## Li in Cu at 900 K
ML-r2SCAN meta-GGA results
free energy of segregation to grain boundaries: -0.2 eV

## Ni with Zn in solid solution (800 K)
ML-r2SCAN meta-GGA results
free energy of segregation to grain boundaries: -0.2 eV

## Au with Li in solid solution (750 K)
ML-r2SCAN meta-GGA results
free energy of segregation to grain boundaries: -0.1 eV

## Ru with Mg in solid solution (450 K)
ML-r2SCAN meta-GGA results
free energy of segregation to grain boundaries: -0.6 eV

## Pd in Co at 400 K
ML-r2SCAN meta-GGA results
free energy of segregation to grain boundaries: -0.3 eV

## Al with Ir in solid solution (450 K)
ML-r2SCAN meta-GGA results
free energy of segregation to grain boundaries: -0.6 eV

## Ag with Hf in solid solution (550 K)
ML-r2SCAN meta-GGA results
free energy of segregation to grain boundaries: -0.1 eV

## Cu with Rh in solid solution (700 K)
ML-r2SCAN meta-GGA results
free energy of segregation to grain boundaries: -0.1 eV